compound  symmetry  system  theory  remark  (-/0) charge transition level above the VBM [eV]
monoclinic Ga1 N2 Na3  P21/c  Ni incorporated on the Na sublattice (Ni_Na)  ML-hybrid DFT (HSE06)  further charges may be stable  2.2
SrAgAsO4  Cmcm  Sc on As's site  ML-hybrid DFT (HSE06)  further charges may be stable  0.9
monoclinic As1 O9 Sc1 W2  C2/c  Cr incorporated on the W sublattice (Cr_W)  ML-r2SCAN with HSE06 band edges  further charges may be stable  2.5
cubic lanthanum nitride  Fm-3m  interstitial N (N_i)  ML-hybrid DFT (HSE06)  further charges may be stable  0.6